README: all listed values are machine-learned estimates of what the stated method would give and should not be cited as calculations or measurements. Some random noise has been added.

The entry for Be on the W sublattice with Ca at a site normally held by W as its nearest neighbour in WSe$_{2}$ monolayer records the estimated HSE06 neutral-state binding energy as 1.20 eV.
The estimated HSE06 binding energy of the complex (positive = bound) for neutral defects for P on O's site next to interstitial Cu in bixbyite In2O3 (Ia-3) is 1.4 eV.
The Eb (neutral defects, positive = bound) obtained with estimated HSE06 for the niobium-platinum pair (Nb_i–Pt_B) in hexagonal BN is 3.5 eV.
In the estimated HSE06 description of the manganese–barium complex (Mn_i–Ba_B) in cubic boron monoarsenide (F-43m), the complex binding energy for neutral pair from neutral constituents (isolated defects minus complex) is 2.4 eV.
For a nearest-neighbor Ba<sub>La</sub>–Si<sub>O</sub> pair in A-La<sub>2</sub>O<sub>3</sub>, the complex binding energy (neutral defects, energy released on pairing) expected from estimated HSE06 is 1.1 eV.
